Calculated results with some random noise added

monoclinic HfO2, Lu on Hf's site next to Sn on Hf's site by approximate HSE06 -> 0/-1 level, VBM-referenced 0.42 eV
h-BN (P63/mmc), C on N's site next to a vacancy of N by approximate HSE06 -> binding energy (attraction positive) for C_N(0) + v_N(+1) → C_N–v_N(+1) 0.46 eV
silicon, complex of an Au_Si substitution and a C atom occupying a Si site by approximate HSE06 -> pair binding energy at total charge +1 0.64 eV
monoclinic ZrO2 (P21/c), single C atom replacing O and Ga on the Zr sublattice side by side by approximate HSE06 (remark: the host may rearrange around C_O–Ga_Zr(+5); C_O–Ga_Zr(+5) may not be converged) -> ε(+5/+3) above the valence band maximum 2.23 eV